Approximate values from a learned model for materials that may not exist (not calculations).

ML-r2SCAN+rVV10 gives Tl2CuScSe4 [P2/c] a G-modulus of 18.5 GPa.

ML-r2SCAN+rVV10 predicts that MgAl2SiAs4 [I-4] has a G-modulus of 37.2 GPa.

ML-r²SCAN gives Ag₅In₂Al [Pbam] a G-modulus of 22.3 GPa.

ML-r2SCAN+rVV10 predicts that Mg₂ZnO₃ [P3̄m1] has a G-modulus of 109 GPa.

ML-r²SCAN gives PuZn₆Sb₂Au [R3̄m] a G-modulus of 23.4 GPa.

ML-r²SCAN gives Ta6Si2O9N2 [P-3m1] a G-modulus of 129 GPa.

ML-r²SCAN predicts that Ti₄Cu₈Al₃Sn [R3̄m] has a G-modulus of 57 GPa.

ML-r²SCAN predicts that BaCaRh₂Au₂ [P4̄m2] has a G-modulus of 28.9 GPa.

ML-r2SCAN+U predicts that Mg3CrO6 [I-4m2] has a G-modulus of 39.1 GPa.

ML-r2SCAN+rVV10 gives MgRh₂O₄ [Fd3̄m] a G-modulus of 57 GPa.

ML-r²SCAN predicts that NaLuPd₆O₈ [Pm3̄] has a G-modulus of 52 GPa.

ML-r²SCAN predicts that C₄H₁₅N₅O₅S [P1̄] has a G-modulus of 7.7 GPa.

ML-r²SCAN predicts that Pt₆Cu₅Ge [Cmmm] has a G-modulus of 65 GPa.

ML-r2SCAN+rVV10 predicts that AuB [P6₃/mmc] has a G-modulus of 42.1 GPa.

ML-r²SCAN predicts that YCoSb2 [P4/nmm] has a G-modulus of 42.3 GPa.

ML-r²SCAN predicts that ZrGeCN [P4/nmm] has a G-modulus of 102 GPa.